Crystal  Method  Remark  n-type Schottky barrier [eV]
SnP₃/GaAs(110) interface  ML-r2SCAN with HSE06 band edges  this method failed a lab check  0.6
Ni2Ge on ZnO(0001)  ML-r2SCAN with HSE06 band edges  this method failed a lab check  0.2
YCu₂/3C-SiC(001) interface  ML-r2SCAN with HSE06 band edges  this method failed a lab check  0.5
V3B2 on ZnS(001)  ML-r2SCAN with HSE06 band edges  this method failed a lab check  1.1